ML-r²SCAN predicts that the neutral Va_{Mg} defect in orthorhombic MgPtSi4 (Pmma, no. 51) (Mg-rich regime) has a formation energy of 1.5 eV.

ML-r²SCAN+rVV10 predicts that the neutral Va_{Ag} defect in monoclinic Y9Tm3Ag4Sn2Te6 (P2_1, no. 4) (Ag-rich regime) has a formation energy of 0.8 eV.

ML-r²SCAN predicts that a neutral O vacancy in CdZn2InO4 (I-42m) (O-rich) has a formation energy of 2.8 eV.

ML-r²SCAN+U predicts that a neutral Fe vacancy in NiFe2O4 (Fd-3m) (Fe-rich) has a formation energy of 6.0 eV.

ML-r²SCAN+rVV10 predicts that a neutral Cs vacancy in Cs2SnSe2S (Cmc21) (Cs-rich) has a formation energy of 4.0 eV.

ML-r²SCAN predicts that the neutral Va_{O} defect in orthorhombic Ca2Ga2GeO7 (Cmm2, no. 35) (O-rich regime) has a formation energy of 3.6 eV.

ML-r²SCAN gives the neutral Va_{O} defect in orthorhombic Y2Bi4O8Te (Cmmm, no. 65) (O-rich regime) a formation energy of 3.5 eV.

ML-r²SCAN gives the neutral Va_{O} defect in orthorhombic NaReO4 (Cmcm, no. 63) (O-rich regime) a formation energy of 3.9 eV.

ML-r²SCAN+U gives the neutral Va_{Fe} defect in monoclinic Sr2FeTaO6 (C2/m, no. 12) (Fe-rich regime) a formation energy of 7.3 eV.

ML-r²SCAN+U predicts that the neutral Va_{O} defect in orthorhombic CaMn5O7 (Cmcm, no. 63) (O-rich regime) has a formation energy of 4.0 eV.

ML-r²SCAN+rVV10 gives the neutral Va_{Ag} defect in tetragonal TlAgS (I4/m, no. 87) (Ag-rich regime) a formation energy of 0.6 eV.

ML-r²SCAN predicts that the neutral Va_{Hf} defect in cubic HfMnZn2 (Fm-3m, no. 225) (Hf-rich regime) has a formation energy of 1.7 eV.